Rough figures, taken from calculations and perturbed at random

Crystal, System, Theory, Remark, "Association energy (N_O⁺⁴ + Li_i⁺¹ → (N_O–Li_i)⁺⁵, positive means attraction) [eV]"
baddeleyite-type HfO2, nitrogen–lithium complex (N_O–Li_i), approximate HSE06, N_O–Li_i(+5) may not be converged, 0.11